# Machine-learning estimates for known or invented materials (not first-principles results)

ML-r2SCAN+rVV10 with HSE06 band edges gives CdAs2 (110) (I4122) covered by TaRuSb (110) (F-43m) a valence-band offset (film minus the substrate) of 0.34 eV.
ML-r2SCAN+rVV10 predicts that Ag2MnGeTe4 (space group I-42m, No. 121) (remark: without LO-TO splitting) has a highest phonon wavenumber at q = 0 (without LO–TO splitting) of 224 cm⁻¹.
ML-r2SCAN with HSE06 band edges gives an O self-interstitial (O_i) in C15H16O4S (space group P-1, No. 2) (at the allowed chemical potentials that minimize its formation energy) (remark: further charges may be stable) an E_form (EF at midgap) of 1.54 eV.
ML-HSE06+D3 gives RbBeSbTe3 (space group P21/m, No. 11) an estimated Eg of 1.38 eV.